Estimated by a model fitted to DFT

monoclinic HfO2, C interstitial defect paired with a K interstitial defect by ML-hybrid DFT (HSE06) (remark: shallow levels aren't counted) -> E_CBM - E(2+/1+) 2.9 eV
zircon-type HfSiO4, Sc substitutional on Hf paired with a Si antisite on the Hf site by ML-predicted hybrid DFT (HSE06) (remark: shallow levels aren't counted) -> E_CBM - E(1−/2−) 1.82 eV
rhombohedral perovskite LaAlO3, Cl substitutional on O paired with a N substitutional on O by estimated hybrid DFT (HSE06) (remark: shallow levels aren't counted) -> E_CBM - E(4+/2+) 4.15 eV
wurtzite GaN, Ti substitutional on Ga paired with a Zr substitutional on Ga by ML-estimated hybrid DFT (HSE06) (remark: shallow levels aren't counted) -> E_CBM - E(2+/1+) 0.87 eV
wurtzite ZnO, F substitutional on O paired with a Ta substitutional on Zn by ML-hybrid DFT (HSE06) (remark: shallow levels aren't counted) -> E_CBM - E(4+/3+) 1.13 eV
h-BN [P63/mmc, #194], Si substitutional on B paired with a K interstitial defect by estimated hybrid DFT (HSE06) (remark: shallow levels aren't counted) -> E_CBM - E(1+/0) 2.88 eV
diamond cubic Si, Co interstitial defect paired with a Cu interstitial defect by ML-estimated hybrid DFT (HSE06) (remark: shallow levels aren't counted) -> E_CBM - E(2+/1+) 0.59 eV
α-Al2O3 [R-3c, #167], Sr substitutional on Al paired with a H interstitial defect by estimated hybrid DFT (HSE06) (remark: shallow levels aren't counted) -> E_CBM - E(2+/1+) 7.62 eV
4H-SiC, Te substitutional on C paired with a Cl interstitial defect by ML-predicted hybrid DFT (HSE06) (remark: shallow levels aren't counted) -> E_CBM - E(1+/1−) 0.4 eV
cubic Y2O3 [Ia-3, #206], Li substitutional on Y paired with a Se substitutional on O by ML-estimated hybrid DFT (HSE06) (remark: shallow levels aren't counted) -> E_CBM - E(2+/0) 3.98 eV
InGaZnO4 [P2/m, #10], Mg substitutional on Zn paired with a Mn substitutional on Zn, ordered alloy by ML-hybrid DFT (HSE06) (remark: shallow levels aren't counted) -> E_CBM - E(2+/1+) 2.53 eV
Si2N2O [Cmc21], N on O's site next to Ti on Si's site by surrogate hybrid DFT (HSE06) (remark: shallow levels aren't counted) -> E_CBM - E(0/1−) 4.59 eV